Cu2MnGeS4 (I-42m), (102) surface; ML-r²SCAN+rVV10; ionization energy: 5.5 eV
AgI3O8 (P-421m), (110) surface; ML-r²SCAN; ionization energy: 6.4 eV
HfTi3O8 (P21), (20-3) surface; ML-r²SCAN; ionization energy: 7.6 eV
AlBa2K3Te5 (R-3m), (0001) surface; ML-r²SCAN+rVV10; ionization energy: 3.4 eV
W2PbCaO8 (I-4), (102) surface; ML-r²SCAN; ionization energy: 6.9 eV
Al3NaP2Te2 (P-4m2), (001) surface; ML-r²SCAN; ionization energy: 2.4 eV
SrCa3Sb2O9 (P63/m), (10-14) surface; ML-r²SCAN; ionization energy: 5.4 eV
Hf6Y2Ba4Te12Se7 (P-1), (010) surface; ML-r²SCAN+rVV10; ionization energy: 5.1 eV
TaIrSe4 (Pmn21), (100) surface; ML-r²SCAN; ionization energy: 5.4 eV
Cu2GeO3 (Cmcm), (110) surface; ML-r²SCAN; ionization energy: 5.3 eV
Pb2CaBaO6 (Fm-3m), (110) surface; ML-r²SCAN; ionization energy: 6.1 eV
C6H16O4SSn (P-1), (110) surface; ML-r²SCAN; ionization energy: 5.9 eV
Fe14SrGe3Sb2O32 (P1), (02-1) surface; ML-r²SCAN+U+rVV10; ionization energy: 5.4 eV
ScPO4 (P21/m), (010) surface; ML-r²SCAN+rVV10; ionization energy: 7.9 eV
InIrS (Pmn21), (130) surface; ML-r²SCAN; ionization energy: 4.8 eV
ZrSr2ON2 (P-3m1), (01-12) surface; ML-r²SCAN+rVV10; ionization energy: 2.7 eV